ML estimates (not first-principles results):

ML-DFT-r2SCAN run on Mn3Se2S (space group P-3m1, no. 164), (0001) slab finished: surface energy γ = 0.5 J/m²
ML-DFT-r2SCAN run on Pa2CoAl3 (space group P63/mmc, no. 194), (10-11) slab finished: surface energy γ = 1.7 J/m²
ML-DFT-r2SCAN run on Ti4B2C5 (space group C2/m), (131) surface finished: surface energy γ = 1.7 J/m²
ML-DFT-PBEsol run on MgTc2As (space group Fm-3m, no. 225), (111) slab finished: surface energy γ = 1.2 J/m²
ML-DFT-r2SCAN run on NaCu2Sn (space group P63/mmc, no. 194), (20-23) slab finished: surface energy γ = 0.7 J/m²
ML-DFT-r2SCAN run on Mg3Co4MoN4 (space group Pnma), (112) surface finished: surface energy γ = 1.5 J/m²
ML-r²SCAN+rVV10 run on Ca2Nb14AsN21 (space group C2/m, no. 12), (021) slab finished: surface energy γ = 1.3 J/m²
ML-DFT-r2SCAN run on PdAg2Au6 (space group C2/m), (011) surface finished: surface energy γ = 1.1 J/m²